Predictions of a model fitted to DFT for known or invented materials (not simulated directly).

trigonal Mg2Ga2Se2S3 (P-3m1); ML-r2SCAN+rVV10 (remark: without LO-TO splitting); top zone-centre optical mode 464 cm-1
monoclinic HfZrC2F12 (P2/c); ML-r2SCAN+rVV10 (remark: without LO-TO splitting); top zone-centre optical mode 1443 cm-1
orthorhombic Rb3V5O14 (P222_1); ML-DFT-r2SCAN (remark: without LO-TO splitting); top zone-centre optical mode 1039 cm-1
SrGa2SiO6 (C2/c); ML-DFT-r2SCAN (remark: without LO-TO splitting); top zone-centre optical mode 1025 cm-1